Learned estimates of DFT results for materials that may not exist (not calculations):

When amorphous Se0.4Sb0.25Si0.25As0.1 is calculated with ML-r²SCAN+D3 (remark: a learned potential made the glass), the energy of formation per atom is -0.12 eV per atom.
We ran ML-r²SCAN+D3 on amorphous Te0.65As0.24Se0.08Ge0.03 (remark: a learned potential made the glass) and found that its energy of formation per atom is 0.10 eV per atom.